Surrogate-model predictions

ML-estimated r2SCAN+rVV10 gives P63/mmc Zr(10-11) on Cmcm BaPd(111) a W_sep of 2.37 J/m2. ML-estimated r2SCAN+rVV10 predicts that orthorhombic Nb₃B₄ (001)/hexagonal Pd₂Si (11-21) has a W_sep of 3.75 J/m2. ML-estimated r2SCAN+rVV10 predicts that L12 VIr₃ (110)/tetragonal CoPt (100) has a W_sep of 6.52 J/m2. ML-estimated r2SCAN+rVV10 gives hexagonal SrAg₅ (10-10)/orthorhombic Cu₃Sn (100) a W_sep of 1.85 J/m2.